## GdLu₂Fe₅O₁₂ (P4₁, No. 76)
ML-r2SCAN+rVV10 results
modulus of rigidity: 80 GPa